Approximate values from a learned model for known or invented materials (not simulated directly).

ML-r2SCAN+rVV10 with HSE06 band edges gives LiPd(10-10) deposited on B(11-20) (remark: this method failed a lab check) an E_c − E_F at the interface of 2.01 eV.
ML-r2SCAN+rVV10 with HSE06 band edges gives YMg(100) deposited on BiOCl(001) (remark: this method failed a lab check) an E_c − E_F at the interface of 0.01 eV.